Estimates from a network trained on simulations for real and hypothetical materials:

Q: What does ML-r²SCAN+rVV10 give for amorphous Al53Si47 oxynitride with 49% N (remark: a learned potential made the glass)?
A: The density is 3.0 g/cc.